Surrogate-model predictions for materials that may not exist (not first-principles results):

crystal, symmetry, theory, remark, highest-frequency Γ mode without LO–TO splitting [1/cm]
potassium metavanadate (KVO₃), "C2/c, No. 15", ML-r2SCAN+rVV10, without LO-TO splitting, 996
La₃₂PN₃₁, "Pm-3m, No. 221", ML-DFT (r2SCAN), without LO-TO splitting, 435
La₃AuGeS₇, "P6₃, No. 173", ML-DFT (r2SCAN), without LO-TO splitting, 415
Au₄GaP₁₀ (gold gallium phosphide), "R3m, No. 160", ML-DFT (r2SCAN), without LO-TO splitting, 475
RbUTeSe, "R3m, No. 160", ML-r2SCAN+rVV10, without LO-TO splitting, 151
NaSr₄La₄Ag₃S₁₂, "Cm, No. 8", ML-r2SCAN+rVV10, without LO-TO splitting, 291
MgMnZn₂Se₄ (magnesium manganese zinc selenide), "I-42m, No. 121", ML-r2SCAN+rVV10, without LO-TO splitting, 291
MgBi₂O₄ (magnesium bismuth oxide), "C2/c, No. 15", ML-DFT (r2SCAN), without LO-TO splitting, 631
VOCl3, P-421m, ML-r2SCAN+rVV10, without LO-TO splitting, 874
CaCuScSe₃ (calcium copper scandium selenide), "P2₁/m, No. 11", ML-DFT (r2SCAN), without LO-TO splitting, 265
BaP, Cmcm, ML-DFT (r2SCAN), without LO-TO splitting, 403
Sr₃SnNb₈O₂₄ (strontium tin niobium oxide), "P1, No. 1", ML-DFT (r2SCAN), without LO-TO splitting, 921